Approximate values from a learned model for known or invented materials

With ML-DFT-r2SCAN, we obtain for NRuTa3 in Cmcm a N(EF) of 0.595 per eV per atom.

With ML-r²SCAN+rVV10, we obtain for La2Pd in P-3m1 a N(EF) of 0.98 per eV per atom.

Calculations on Hf3V8O in P3m1 with ML-DFT-r2SCAN yield a N(EF) of 1.10 per eV per atom.

Calculations on CaMg3Zn16Pd4Rh8 in R-3m with ML-DFT-r2SCAN yield a N(EF) of 0.322 per eV per atom.

With ML-r²SCAN+rVV10, we obtain for KSc2ZrO2C2 in R-3m a N(EF) of 0.249 per eV per atom.

With ML-DFT-r2SCAN, we obtain for Pd5ScSn5Zr4 in R3m a N(EF) of 0.287 per eV per atom.

With ML-r²SCAN+rVV10, we obtain for Ni2SSb2Se2Te2 in P21/c a N(EF) of 0.269 per eV per atom.

Calculations on Hf3In2N2 in R-3m with ML-DFT-r2SCAN yield a N(EF) of 0.359 per eV per atom.